ML-r2SCAN predicts that orthorhombic niobium dioxide bromide (NbO2Br) (Pnma) (remark: without LO-TO splitting) has a highest phonon wavenumber at q = 0 (without LO–TO splitting) of 874 1/cm. ML-r2SCAN gives monoclinic La5Mo2O12 (C2/m) (remark: without LO-TO splitting) a highest phonon wavenumber at q = 0 (without LO–TO splitting) of 731 1/cm. ML-r2SCAN gives trigonal Zr12NiSn2C3N5 (P-3m1) (remark: without LO-TO splitting) a highest phonon wavenumber at q = 0 (without LO–TO splitting) of 606 1/cm. ML-r2SCAN+rVV10 gives CuCd2GaTe4 (Pmn21) (remark: without LO-TO splitting) a highest phonon wavenumber at q = 0 (without LO–TO splitting) of 202 1/cm. ML-r2SCAN gives monoclinic Ba2ZnAs2O8 (P2_1/c) (remark: without LO-TO splitting) a highest phonon wavenumber at q = 0 (without LO–TO splitting) of 875 1/cm. ML-r2SCAN+U predicts that monoclinic Ni4TeSe3S16 (P2/c) (remark: without LO-TO splitting) has a highest phonon wavenumber at q = 0 (without LO–TO splitting) of 463 1/cm. ML-r2SCAN gives orthorhombic iron vanadate (FeVO4) (P2_12_12_1) (remark: without LO-TO splitting) a highest phonon wavenumber at q = 0 (without LO–TO splitting) of 938 1/cm. ML-r2SCAN gives monoclinic ordered RuGe0.5Si0.5 (P2_1/m) (remark: without LO-TO splitting) a highest phonon wavenumber at q = 0 (without LO–TO splitting) of 388 1/cm. ML-r2SCAN predicts that Al4SiC4 (Pnma) (remark: without LO-TO splitting) has a highest phonon wavenumber at q = 0 (without LO–TO splitting) of 927 1/cm. ML-r2SCAN gives tetragonal BaMn2Pd3Br5 (I4/mmm) (remark: without LO-TO splitting) a highest phonon wavenumber at q = 0 (without LO–TO splitting) of 253 1/cm. ML-r2SCAN+U predicts that monoclinic CeH2CTa2O6 (C2/m) (remark: without LO-TO splitting) has a highest phonon wavenumber at q = 0 (without LO–TO splitting) of 3378 1/cm. ML-r2SCAN+rVV10 predicts that Na6Pt6Se5S4 (Fm-3m) (remark: without LO-TO splitting) has a highest phonon wavenumber at q = 0 (without LO–TO splitting) of 344 1/cm.